ML estimates for materials that may not exist (not first-principles results)

We ran ML-r²SCAN+U on CaSc2MoO6 (calcium scandium molybdenum oxide) [P1, #1] and found that its hole mass is 14 m_e. When Ba2RaAl3N3O3 [Cmce, #64] is calculated with ML-r²SCAN, the hole mass is 2.0 m_e. When Sr2YF7 (strontium yttrium fluoride) [P6_3/mmc, #194] is calculated with ML-r²SCAN, the hole mass is 4 m_e. When MgHgSn2P4 (magnesium mercury tin phosphide) [I-4, #82] is calculated with ML-r²SCAN+rVV10, the hole mass is 0.5 m_e.